Estimates, from a fitted model

Columns: ML-estimated elastic modulus E [gigapascals]; ML-estimated Debye temperature θ_D [K]
Ta<sub>0.24</sub>Ir<sub>0.76</sub> 562 415
Ta<sub>0.88</sub>Ti<sub>0.12</sub>C 528 620
Ti3AlCP (space group P63/mmc) 275 657
Cd<sub>3</sub>GaN 87 228
ErNbSe<sub>4</sub> 62 221
CrAs2Ag15O14 52 212
Co<sub>5</sub>B<sub>2</sub> 264 515
MnMoN2 316 549
monoclinic Ag<sub>2</sub>S<sub>0.94</sub>Se<sub>0.06</sub> (space group #14) 26.9 146
TiPb<sub>2</sub> 76 178
Ba<sub>1.88</sub>Sr<sub>0.12</sub>Si 32.0 169
Ni<sub>0.25</sub>Zn<sub>0.75</sub> 131 355
Ba<sub>0.92</sub>Ni<sub>4</sub>Sb<sub>5.2</sub>Sn<sub>6.8</sub> 110 264
Ti<sub>1.16</sub>Sc<sub>1.84</sub> 82 350
GdC<sub>6</sub> 238 481
Ti<sub>0.1</sub>V<sub>0.9</sub>C 459 924